# Predictions of a model fitted to DFT for possibly hypothetical materials (not first-principles results)

## RuPdZnSn (I-4m2)
ML-DFT-r2SCAN results
light transmittance τ_v of a 10 nm layer: 31.1 %

## W5RuEu4 (R-3m)
ML-DFT-r2SCAN results
light transmittance τ_v of a 10 nm layer: 23.2 %

## Rb3Si2Ni9Ge4 (P-4m2)
ML-DFT-r2SCAN results
light transmittance τ_v of a 10 nm layer: 39.8 %

## Fe3Au2Ag2 (R-3m)
ML-DFT-r2SCAN results
light transmittance τ_v of a 10 nm layer: 31.4 %

## Zn2Ru3Sc5 (Ibam)
ML-DFT-r2SCAN results
light transmittance τ_v of a 10 nm layer: 25.4 %

## Y8HfVCo4Cu (R-3m)
ML-DFT-r2SCAN results
light transmittance τ_v of a 10 nm layer: 26.6 %

## Zr2TlIn (P4/mmm)
ML-DFT-r2SCAN results
light transmittance τ_v of a 10 nm layer: 28.8 %

## SrAu4Al2 (I4/mmm)
ML-DFT-r2SCAN results
light transmittance τ_v of a 10 nm layer: 22.1 %

## Hf5C3Te (P-62m)
ML-DFT-r2SCAN results
light transmittance τ_v of a 10 nm layer: 33.6 %

## CaZrNi2 (P4/mmm)
ML-DFT-r2SCAN results
light transmittance τ_v of a 10 nm layer: 35.3 %

## Ca2CuAl2 (Immm)
ML-DFT-r2SCAN results
light transmittance τ_v of a 10 nm layer: 32.3 %

## Sc2Pt2In (P4/mbm)
ML-DFT-r2SCAN results
light transmittance τ_v of a 10 nm layer: 30.1 %

## Au2Pd (I4/mmm)
ML-DFT-r2SCAN results
light transmittance τ_v of a 10 nm layer: 29.5 %

## Ca2Sn3IrGe4 (P-4m2)
ML-DFT-r2SCAN results
light transmittance τ_v of a 10 nm layer: 21.1 %

## Hf2Ru2Rh3B4 (Fmmm)
ML-DFT-r2SCAN results
light transmittance τ_v of a 10 nm layer: 20.5 %

## Sc6BiP2S3 (C2/m)
ML-DFT-r2SCAN results
light transmittance τ_v of a 10 nm layer: 46.9 %

## TiAl3Zn4Mo3Pd (P6_3/mmc)
ML-DFT-r2SCAN results
light transmittance τ_v of a 10 nm layer: 21.8 %

## MgYPt2Al4 (Amm2)
ML-DFT-r2SCAN results
light transmittance τ_v of a 10 nm layer: 25.5 %

## PrAlSb (P6_3mc)
ML-DFT-r2SCAN results
light transmittance τ_v of a 10 nm layer: 28.4 %

## Zn2IrCuGa4 (Amm2)
ML-DFT-r2SCAN results
light transmittance τ_v of a 10 nm layer: 18.8 %

## LaCoSi3 (Cmmm)
ML-DFT-r2SCAN results
light transmittance τ_v of a 10 nm layer: 27.8 %

## La3Pd6In2 (Im-3m)
ML-DFT-r2SCAN results
light transmittance τ_v of a 10 nm layer: 31.1 %

## Mg4In2Fe3Ni2 (P2/m)
ML-DFT-r2SCAN results
light transmittance τ_v of a 10 nm layer: 23.9 %

## La2Ag4Al3Ge (P-4m2)
ML-DFT-r2SCAN results
light transmittance τ_v of a 10 nm layer: 30.1 %

## OPdMg6 (P4/mmm)
ML-DFT-r2SCAN results
light transmittance τ_v of a 10 nm layer: 26.1 %

## CuAu4Si (P-1)
ML-DFT-r2SCAN results
light transmittance τ_v of a 10 nm layer: 26.3 %

## SrCr2Pd (P4/mmm)
ML-DFT-r2SCAN results
light transmittance τ_v of a 10 nm layer: 33.8 %

## TaMn2B4 (Immm)
ML-DFT-r2SCAN results
light transmittance τ_v of a 10 nm layer: 22.1 %

## Sr9TeIrAu14 (Pnma)
ML-r²SCAN+rVV10 results
light transmittance τ_v of a 10 nm layer: 36.7 %

## Hf3NiCu2 (Cmmm)
ML-DFT-r2SCAN results
light transmittance τ_v of a 10 nm layer: 35.6 %

## CaPd4Zn2Ga (R-3m)
ML-DFT-r2SCAN results
light transmittance τ_v of a 10 nm layer: 39.6 %

## CaPd4AuSn2 (R-3m)
ML-DFT-r2SCAN results
light transmittance τ_v of a 10 nm layer: 39.1 %